Surrogate-model predictions

We ran ML-predicted r2SCAN+rVV10 on cubic FeCo (110) with a hexagonal Ti (0001) overlayer and found that its ideal work of separation (W_sep) is 5.42 J m-2.